Properties predicted by machine learning for possibly hypothetical materials (not first-principles results):

At the ML-DFT-r2SCAN level, Sc8PdZn2 (space group C2/m) shows a plasma frequency ωp of 1.53 eV.